Estimated by a model fitted to DFT

Compound, Symmetry, Case, Theory, Remark, Result
HfO2, Pca21, Mg on Hf's site next to W on Hf's site, ML-estimated HSE06, shallow levels aren't counted, transition level above valence band (-1/-2) 3.9 eV
sapphire (Al2O3), -, zinc–tin defect pair (ZnAl–SnAl), estimated HSE06, shallow levels aren't counted, transition level above valence band (+2/+1) 0.15 eV
3C-SiC, F-43m, Te on C's site next to a vacancy of C, ML-predicted HSE06, shallow levels aren't counted, transition level above valence band (+2/+1) 1.82 eV